Task: estimate the ML-HSE06 with spin–orbit coupling result for the InₓGa₁₋ₓAs (x = 0.4375)/Al₀.₉₃₇₅Ga₀.₀₆₂₅As₀.₆₂₅P₀.₃₇₅ interface on a (001) InP substrate (remark: this method failed a lab check).
Answer: conduction-band edge of Al₀.₉₃₇₅Ga₀.₀₆₂₅As₀.₆₂₅P₀.₃₇₅ above that of In₀.₄₃₇₅Ga₀.₅₆₂₅As 0.4 eV

Task: estimate the ML-HSE06 with spin–orbit coupling result for the Si₁₋ₓGeₓ (x = 0.0625)/Si₁₋ₓGeₓ (x = 0.3125) interface on a (001) Si₀.₀₃Ge₀.₉₇ substrate (remark: this method failed a lab check).
Answer: conduction-band edge of Si₀.₆₈₇₅Ge₀.₃₁₂₅ above that of Si₀.₉₃₇₅Ge₀.₀₆₂₅ 0.2 eV

Q: What does ML-HSE06 with spin–orbit coupling give for the AlₓGa₁₋ₓN (x = 0.8125)/InₓAl₁₋ₓN (x = 0.0625) interface on a (0001) In₀.₃₁₂₅Ga₀.₆₈₇₅N substrate (remark: this method failed a lab check)?
A: The conduction-band edge of In₀.₀₆₂₅Al₀.₉₃₇₅N above that of Al₀.₈₁₂₅Ga₀.₁₈₇₅N is 0.1 eV.

Q: What does ML-HSE06 with spin–orbit coupling give for the InₓAl₁₋ₓP (x = 0.25)/In₀.₄₃₇₅Ga₀.₅₆₂₅As₀.₅P₀.₅ interface on a (110) InP substrate (remark: this method failed a lab check)?
A: The conduction-band edge of In₀.₄₃₇₅Ga₀.₅₆₂₅As₀.₅P₀.₅ above that of In₀.₂₅Al₀.₇₅P is -0.3 eV.

Q: What does ML-HSE06 with spin–orbit coupling give for the MgS₁₋ₓSeₓ (x = 0.1875)/Sn interface on a (001) Si₀.₀₉₃₇₅Ge₀.₉₀₆₂₅ substrate (remark: this method failed a lab check)?
A: The conduction-band edge of Sn above that of MgS₀.₈₁₂₅Se₀.₁₈₇₅ is -0.5 eV.

Q: What does ML-HSE06 with spin–orbit coupling give for the In₀.₆₂₅Ga₀.₃₇₅As₀.₆₈₇₅P₀.₃₁₂₅/Al₀.₆₂₅Ga₀.₃₇₅As₀.₆₂₅Sb₀.₃₇₅ interface on a (110) GaAs₀.₃₁₂₅Sb₀.₆₈₇₅ substrate (remark: this method failed a lab check)?
A: The conduction-band edge of Al₀.₆₂₅Ga₀.₃₇₅As₀.₆₂₅Sb₀.₃₇₅ above that of In₀.₆₂₅Ga₀.₃₇₅As₀.₆₈₇₅P₀.₃₁₂₅ is 0.9 eV.

Q: What does ML-HSE06 with spin–orbit coupling give for In0.5Al0.0625Ga0.4375As/GaSb on InP(001) (remark: this method failed a lab check)?
A: The conduction-band edge of GaSb above that of In₀.₅Al₀.₀₆₂₅Ga₀.₄₃₇₅As is 0.8 eV.

Task: estimate the ML-HSE06 with spin–orbit coupling result for the InₓGa₁₋ₓP (x = 0.5)/Al₀.₈₁₂₅Ga₀.₁₈₇₅As₀.₂₅P₀.₇₅ interface on a (001) GaAs substrate (remark: this method failed a lab check).
Answer: conduction-band edge of Al₀.₈₁₂₅Ga₀.₁₈₇₅As₀.₂₅P₀.₇₅ above that of In₀.₅Ga₀.₅P -0.3 eV

Task: estimate the ML-HSE06 with spin–orbit coupling result for the In₀.₂₅Ga₀.₇₅As₀.₅₆₂₅P₀.₄₃₇₅/In₀.₂₅Al₀.₄₃₇₅Ga₀.₃₁₂₅As₀.₅P₀.₅ interface on a (001) GaAs substrate (remark: this method failed a lab check).
Answer: conduction-band edge of In₀.₂₅Al₀.₄₃₇₅Ga₀.₃₁₂₅As₀.₅P₀.₅ above that of In₀.₂₅Ga₀.₇₅As₀.₅₆₂₅P₀.₄₃₇₅ 0.2 eV

Task: estimate the ML-HSE06 with spin–orbit coupling result for Si0.46875Ge0.5Sn0.03125/GaAs0.625Sb0.375 on GaAs(110) (remark: this method failed a lab check).
Answer: conduction-band edge of GaAs₀.₆₂₅Sb₀.₃₇₅ above that of Si₀.₄₆₈₇₅Ge₀.₅Sn₀.₀₃₁₂₅ 0.2 eV

Q: What does ML-HSE06 with spin–orbit coupling give for the Sn/ZnₓMg₁₋ₓS (x = 0.0625) interface on a (110) GaAs substrate (remark: this method failed a lab check)?
A: The conduction-band edge of Zn₀.₀₆₂₅Mg₀.₉₃₇₅S above that of Sn is 0.6 eV.

Task: estimate the ML-HSE06 with spin–orbit coupling result for the In₀.₃₁₂₅Ga₀.₆₈₇₅As₀.₈₇₅P₀.₁₂₅/InₓGa₁₋ₓAs (x = 0.0625) interface on a (001) GaAs substrate (remark: this method failed a lab check).
Answer: conduction-band edge of In₀.₀₆₂₅Ga₀.₉₃₇₅As above that of In₀.₃₁₂₅Ga₀.₆₈₇₅As₀.₈₇₅P₀.₁₂₅ 0.1 eV